These calculated values have been blurred a little, so none is exact

With approximate HSE06 hybrid DFT, we obtain for interstitial H next to interstitial H in anatase TiO2 (I41/amd) a binding energy (positive if they attract) (between neutral defects) of -0.11 eV.
Calculations on Mg interstitial migration in aluminum nitride (No. 186) (wurtzite, doubly positive) with approximate HSE06 hybrid DFT yield a migration barrier (within the (0 0 1) plane) of 1.72 eV.
Calculations on substitutional O on the C site complexed with substitutional Ti on the Si site in 4H-silicon carbide (No. 186) with approximate HSE06 hybrid DFT yield a binding energy (positive if they attract) (between neutral defects) of 1.55 eV.
Calculations on substitutional Zr on the Si site complexed with an O self-interstitial in α-quartz silica with approximate HSE06 hybrid DFT yield a transition level above valence band (+2/+1) of 1.26 eV.
With approximate HSE06 hybrid DFT, we obtain for substitutional C on the O site complexed with substitutional Mg on the Zr site in monoclinic zirconia a binding energy (positive if they attract) (C_O(-2) + Mg_Zr(-2) → C_O–Mg_Zr(-4)) of -0.46 eV.
With approximate r2SCAN meta-GGA, we obtain for Na interstitial migration in calcium fluoride (No. 225) (fluorite-type, singly positive) a migration barrier (in all three dimensions) of 2.43 eV.
With approximate HSE06 hybrid DFT, we obtain for substitutional F on the O site complexed with substitutional La on the Al site in alpha-alumina a binding energy (positive if they attract) (F_O(+1) + La_Al(+1) → F_O–La_Al(+2)) of 0.18 eV.
With approximate HSE06 hybrid DFT, we obtain for Si on Hf's site next to interstitial Cu in monoclinic HfO2 (P21/c) a transition level above valence band (+3/+2) of 0.44 eV.